Surrogate-model predictions

compound, symmetry, case, method, result
hexagonal La2O3, -, +1 state of Cl_O bound to a nearest-neighbour O vacancy, ML-predicted HSE06, long-range migration barrier 2.76 eV
TiO2, I41/amd, "As migration by the vacancy mechanism, anatase, on O's site, paired with a vacancy of O, charge +1", estimated r2SCAN, rate-limiting migration barrier 2.26 eV
monoclinic HfO2, -, Se_O with a neighbouring V_O [+2], estimated r2SCAN, activation energy for migration 2.69 eV
4H-SiC, -, "mobile interstitial Cd, q = 0", surrogate r2SCAN, long-range migration barrier 1.07 eV
GaP, F-43m, "Zr migration by the interstitial mechanism, zinc-blende, charge +1", ML-predicted r2SCAN, long-range migration barrier 1.78 eV
InP, F-43m, "Na migration by the vacancy mechanism, zinc-blende, on In's site, paired with a vacancy of In, charge -5", surrogate HSE06, migration enthalpy 1.77 eV
ZnO, -, "interstitial Sr atoms with charge +2, wurtzite", ML-r2SCAN, migration barrier 0.81 eV
zinc-blende AlAs, -, interstitially diffusing Pd with charge +2, ML-r2SCAN, kinetic barrier to long-range diffusion 0.75 eV
MoS2, P63/mmc, "0 state of O atom at an interstitial site, bulk 2H", estimated r2SCAN, diffusion barrier 1.36 eV
ZrO2, -, "-1 state of Cl(O) diffusing via V(O), monoclinic", surrogate r2SCAN, migration barrier 2.93 eV
Al2O3, -, "C_O with a neighbouring V_O with charge +2, θ-phase", surrogate r2SCAN, migration barrier 2.78 eV
BN, P63/mmc, "Co interstitial in charge state 0, hexagonal", estimated r2SCAN, diffusion barrier 0.17 eV
wurtzite BeO, -, Pt in interstitial configuration in charge state +2, estimated r2SCAN, migration barrier 1.68 eV
Si, Fd-3m, "interstitial Mn atoms [+2], diamond-cubic", surrogate HSE06, diffusion barrier 0.76 eV
InGaAs2, P-4m2, "migration of interstitial Pt, ordered zinc-blende, charge 0", ML-HSE06, migration barrier 0.52 eV
"zircon, ZrSiO4", -, Be atom at an interstitial site in charge state +2, estimated HSE06, long-range migration barrier 0.39 eV